Rough figures, taken from calculations and perturbed at random.

The table lists the approximate r2SCAN unrelaxed work of separation for Mn3Al on amorphous Al2O3 (remark: a learned potential made the glass) as 1.6 J/m2.
System: PbO/MoxW1−xTe2 (x = 0.25) bilayer; functional: approximate r2SCAN+rVV10 with HSE06 band edges; conduction band offset ΔE_c (positive if lower in Mo0.25W0.75Te2): about 1.32 eV.
We report the approximate r2SCAN solute–vacancy pair binding energy (negative = repulsive) for vacancy-mediated Ti diffusion on the Ag sublattice in Ag as about -0.1 eV.
Note that the approximate r2SCAN metastable (+2/+1) CTL above the VBM for C on O's site next to interstitial H in bixbyite In2O3 (Ia-3) is 1.4 eV.
In this work, the ideal work of separation for a film of In(110) on CaH2(100) (remark: this method failed a lab check: work of separation) at the approximate r2SCAN+rVV10 level is 0.71 J/m2.
Evaluating the pair binding energy for P(Si)′′′ + H(i)′ -> (P(Si)-H(i))′′′′ (positive = bound) for P on Si's site next to interstitial H in HfSiO4 (I41/amd) (remark: some electrons of P_Si–H_i(-4) may be the host's own; some electrons of P_Si(-3) may be the host's own) with approximate r2SCAN gives -0.16 eV.
Approximate HSE06 | the complex formed by a Ge-for-In substitution and F in an interstitial position in bixbyite In2O3 (remark: Ge_In–F_i can rearrange into a lower defect; F_i(+1) can rearrange into a lower defect; F_i can rearrange into a lower defect) | pair binding energy for Fermi level at the host's own trapped hole's level (positive = bound) | about -0.06 eV
The approximate HSE06 data give the pair binding energy for C(O)^{••} + Sr(Hf)′′ -> (C(O)-Sr(Hf))^{×} (positive = bound) for the complex formed by a C-for-O substitution and a Sr-for-Hf substitution in ordered Hf0.5Zr0.5O2 (Pc, no. 7, an ordered alloy) as about 1.50 eV.
At the approximate r2SCAN level, the E_seg per defect for the W Σ13(134) GB + H_i (site 2) is about -0.92 eV.
With approximate r2SCAN+rVV10 with HSE06 band edges, the conduction band offset ΔE_c (positive if lower in GdScO3) for the orthorhombic BaTiO3(010)/GdScO3(001) interface (remark: 4f levels left out) is -3.3 eV.
For the valence band offset ΔE_v (positive if lower in In0.4375Al0.5625As0.125P0.875) of the AlAs1−xPx (x = 0.1875)/In0.4375Al0.5625As0.125P0.875 interface, (001) orientation, at the in-plane lattice constant of GaAs, approximate HSE06 + SOC yields about -0.03 eV.
For the Gibbs free energy of grain boundary segregation of Mn in Ta at 400 K, approximate r2SCAN yields about -0.78 eV.
Modelling the ScNbO4(010)/LaVO4(001) interface with approximate r2SCAN+rVV10 with HSE06 band edges, one finds that the valence band offset ΔE_v (positive if lower in LaVO4) is about 0.2 eV.
Applied to vacancy-mediated Sc diffusion on the Zn sublattice in ZnO (q = -1), approximate HSE06 gives the highest transition-state energy among solute hops as about 0.7 eV.
The short answer is that the approximate r2SCAN with HSE06 band edges Schottky barrier height for holes for LaPb3 on O-terminated diamond(111) (remark: this method failed its lab check) is about 0.68 eV.
Estimated shift in the Schottky barrier for electrons for a-Ti0.33Si0.67/Si (contact sample 1, dopant: P_Si, plane 5, site 1, NN: 4 Si) (approximate r2SCAN (VASP, unrelaxed, k points: 4)): about -1.03 eV.
